| Compound | Method | Remark | Electron barrier [eV] |
|---|---|---|---|
| Mg/AlN(101̄0) metal-semiconductor junction | ML-r²SCAN with HSE06 band edges | this method failed a lab check | 2.7 |
| ScSb/6H-SiC(0001̄) metal-semiconductor junction | ML-r²SCAN with HSE06 band edges | this method failed a lab check | 1.5 |
| ZrZn2 on α-Ga2O3(0001) | ML-r²SCAN with HSE06 band edges | this method failed a lab check | 0.2 |
| CaGe/ZnTe(001) metal-semiconductor junction | ML-r²SCAN with HSE06 band edges | this method failed a lab check | 0.6 |
| Zr2Ag on AlAs(001) | ML-r²SCAN with HSE06 band edges | this method failed a lab check | 0.6 |
| Ti₂Pd/diamond(111) metal-semiconductor junction | ML-r²SCAN with HSE06 band edges | this method failed a lab check | 3.9 |
| TiGa₃/CdZnTe₂(001) metal-semiconductor junction | ML-r²SCAN with HSE06 band edges | this method failed a lab check | 0.7 |
| Nb₃Ge/Ge(001) metal-semiconductor junction | ML-r²SCAN with HSE06 band edges | this method failed a lab check | 0.5 |